compound, space group, case, method, remark, (+/0) defect level above the top of the valence band [eV]
SrMg₃SiN₄, "I4₁/a, no. 88", Ti_Si center, ML-HSE06, further charges may be stable, 0.14
ordered Mg₃Be₂Te₄.₅S₀.₅, "Cc, no. 9", V_S center, ML-r2SCAN+rVV10 with HSE06 band edges, further charges may be stable, 1.27
In₄SnSe₇, "Pmn2₁, no. 31", N_Se center, ML-r2SCAN+rVV10 with HSE06 band edges, further charges may be stable, 0.35
CuInO₂, "R-3m, no. 166", F_O center, ML-r2SCAN with HSE06 band edges, further charges may be stable, 1.59
LiCrHfSe4, P2/m, interstitial Se, ML-HSE06, further charges may be stable, 0.30
CuMnP₂Se₆, "C2, no. 5", Mn_Se center, ML-r2SCAN+rVV10 with HSE06 band edges, further charges may be stable, 0.42
Zr₃N₄, "I-43d, no. 220", Si_Zr center, ML-DD-RSH-CAM, further charges may be stable, 0.01
HfO₂, "P4₂/mnm, no. 136", I_O center, ML-HSE06, further charges may be stable, 4.95
GaN, "P6₃mc, no. 186", Cr_Ga center, ML-r²SCAN, further charges may be stable, 2.32
BaReH₉, "Cmcm, no. 63", Baᵢ center, ML-DD-RSH-CAM, further charges may be stable, 5.33
MgV₅GaO₁₄, "P-1, no. 2", Cuᵢ center, ML-DD-RSH-CAM, further charges may be stable, 2.64
Mg6Zn2SiSnAsP7, Pm, P vacancy, ML-HSE06, further charges may be stable, 1.10
Ruddlesden-Popper Ca₃Ti₂O₇, -, F_O center, ML-r2SCAN with HSE06 band edges, further charges may be stable, 4.01
SbO(AsO₄), "P2₁2₁2₁, no. 19", W_Sb center, ML-HSE06, further charges may be stable, 3.14
Y3ONS2, C2/m, Zr on Y's site, ML-HSE06, further charges may be stable, 3.12
SrGeO3, Pnma, La on Sr's site, ML-r2SCAN with HSE06 band edges, further charges may be stable, 3.36
C₉H₁₀Br₂O, "R3m, no. 160", Ge_H center, ML-r2SCAN with HSE06 band edges, further charges may be stable, 1.49
La₂ZnPdO₆, "P2₁/c, no. 14", Pd_Zn center, ML-DD-RSH-CAM, further charges may be stable, 2.45
Zn2Ge2As3P, C2, Si on Ge's site, ML-HSE06, further charges may be stable, 0.01
RbH₂I₃O₉, "P1, no. 1", Cl_O center, ML-HSE06, further charges may be stable, 2.55
In₈Cu₇AgTe₁₆, "P6₃/mmc, no. 194", Ni_Cu center, ML-r2SCAN with HSE06 band edges, further charges may be stable, 0.25
Bi₄Ta₂O₁₁, "P-1, no. 2", Hᵢ center, ML-HSE06, further charges may be stable, 3.22
Ba₂HgS₃, "Pnma, no. 62", Hg_Ba center, ML-HSE06, further charges may be stable, 0.26
Mg₂CdF₆, "P4₂/mnm, no. 136", Pm_Mg center, ML-DD-RSH-CAM, further charges may be stable; 4f levels left out, 8.94